Estimates for ideal, clean interfaces

crystal	theory	remark	result
cubic Pt(100)/cubic HfW$_2$(111)	estimated r2SCAN+rVV10	-	ideal work of separation (W$_{sep}$) 6.77 J m-2
W(100) [Im$\bar{3}$m]/hexagonal Ti$_3$SiC$_2$(0001)	estimated r2SCAN+rVV10	-	ideal work of separation (W$_{sep}$) 5.75 J m-2
tetragonal Mo$_2$B(001)/rhombohedral Ba$_2$NF(10$\bar{1}$4)	estimated r2SCAN+rVV10	this method failed a lab check: work of separation	ideal work of separation (W$_{sep}$) 1.95 J m-2
cubic HoMg(100)/tetragonal CaO$_2$(001)	estimated r2SCAN+rVV10	this method failed a lab check: work of separation	ideal work of separation (W$_{sep}$) 8.37 J m-2
F-43m ZnTe(111)B on R-3m La2GeI2(0001)	estimated r2SCAN+rVV10	-	ideal work of separation (W$_{sep}$) 0.19 J m-2
cubic LiZn(110)/orthorhombic TaB(010)	estimated r2SCAN+rVV10	-	ideal work of separation (W$_{sep}$) 3.11 J m-2
cubic BaF$_2$(110)/tetragonal AgGaS$_2$(101)	estimated r2SCAN+rVV10	-	ideal work of separation (W$_{sep}$) 0.45 J m-2
P63/mmc Zr2InN(0001) on Fd-3m LaRu2(111)	estimated r2SCAN+rVV10	-	ideal work of separation (W$_{sep}$) 2.57 J m-2
cubic Ir$_3$Ge$_7$(100)/tetragonal CaHBr(001)	estimated r2SCAN+rVV10	this method failed a lab check: work of separation	ideal work of separation (W$_{sep}$) 0.27 J m-2
cubic TiRu(111)/hexagonal Nb$_3$Te$_4$(10$\bar{1}$0)	estimated r2SCAN+rVV10	-	ideal work of separation (W$_{sep}$) 2.97 J m-2
cubic V(110)/cubic LiAlSi(110)	estimated r2SCAN+rVV10	this method failed a lab check: work of separation	ideal work of separation (W$_{sep}$) 3.38 J m-2
rhombohedral PtCoO$_2$(0001)/tetragonal FeNi(101)	estimated r2SCAN+rVV10	-	ideal work of separation (W$_{sep}$) 5.76 J m-2
tetragonal Pr$_2$O$_2$Te(101)/orthorhombic BaCu$_2$S$_2$(101)	estimated r2SCAN+rVV10	-	ideal work of separation (W$_{sep}$) 0.94 J m-2
Pt(111) on Y2SiO5(−111) (X2 oxyorthosilicate structure)	estimated r2SCAN+rVV10	this method failed a lab check: a work of adhesion's change between two substrates	separation work 1.23 J m-2
cubic Rh(110)/rhombohedral Ca$_2$AsI(0001)	estimated r2SCAN+rVV10	this method failed a lab check: work of separation	ideal work of separation (W$_{sep}$) 0.91 J m-2
trigonal ZrTe$_2$(0001)/cubic DyH$_2$(111)	estimated r2SCAN+rVV10	-	ideal work of separation (W$_{sep}$) 0.98 J m-2
hexagonal WC(10$\bar{1}$1)/tetragonal TiAl(001)	estimated r2SCAN+rVV10	-	ideal work of separation (W$_{sep}$) 5.15 J m-2
P6/mmm YGa2(10-11) on P63/mmc Tm(0001)	estimated r2SCAN+rVV10	-	ideal work of separation (W$_{sep}$) 2.56 J m-2
Cmcm Hf3AlN(010) on F-43m GaN(110)	estimated r2SCAN+rVV10	this method failed a lab check: work of separation	ideal work of separation (W$_{sep}$) 3.94 J m-2
hexagonal Cd(0001)/tetragonal Hf$_2$Ge(112)	estimated r2SCAN+rVV10	-	ideal work of separation (W$_{sep}$) 2.14 J m-2
cubic Ag(111)/cubic Ti$_3$AlN(100)	estimated r2SCAN+rVV10	-	ideal work of separation (W$_{sep}$) 2.37 J m-2
hexagonal Ti(10$\bar{1}$1)/orthorhombic SrNbO$_3$(010)	estimated r2SCAN+rVV10	-	ideal work of separation (W$_{sep}$) 3.35 J m-2
cubic LaMg$_2$(110)/cubic Au(110)	estimated r2SCAN+rVV10	-	ideal work of separation (W$_{sep}$) 3.25 J m-2
R-3c NaNO3(10-14) on R-3m RbLuO2(10-14)	estimated r2SCAN+rVV10	-	ideal work of separation (W$_{sep}$) 0.64 J m-2
tetragonal Nb$_5$Si$_3$(100)/cubic Ir(111)	estimated r2SCAN+rVV10	-	ideal work of separation (W$_{sep}$) 4.92 J m-2
cubic RbI(110)/orthorhombic Ca$_2$Al$_2$O$_5$(010)	estimated r2SCAN+rVV10	-	ideal work of separation (W$_{sep}$) 0.65 J m-2
hexagonal C(0001)/cubic HoTl(110)	estimated r2SCAN+rVV10	-	ideal work of separation (W$_{sep}$) 0.77 J m-2
orthorhombic BaAg$_2$(011)/cubic KCl(100)	estimated r2SCAN+rVV10	this method failed a lab check: work of separation	ideal work of separation (W$_{sep}$) 0.39 J m-2
Mo(110)/TiAl-ended Ti$_3$AlC(111) (antiperovskite structure)	estimated r2SCAN+rVV10	this method has passed no lab check, and failed one on pairs that react	separation work 5.24 J m-2
tetragonal Ta$_2$Si(112)/cubic LaB$_6$(111)	estimated r2SCAN+rVV10	-	ideal work of separation (W$_{sep}$) 2.88 J m-2
orthorhombic V$_3$B$_4$(001)/orthorhombic Na$_3$AgO$_2$(110)	estimated r2SCAN+rVV10	this method failed a lab check: work of separation	ideal work of separation (W$_{sep}$) 1.73 J m-2
cubic CsBr(110)/trigonal GeO$_2$(01$\bar{1}$1)	estimated r2SCAN+rVV10	-	ideal work of separation (W$_{sep}$) 0.74 J m-2